- amorphous Ga89B11 oxide: ML-r2SCAN+rVV10 (remark: a learned potential made the glass) formation energy -2.1 eV/atom